Machine-learning estimates, not calculations

ML-predicted HSE06 gives the complex formed by Li in an interstitial position and N in an interstitial position in m-HfO$_2$ (remark: shallow levels aren't counted) a transition level above valence band (+2/0) of 2.24 eV.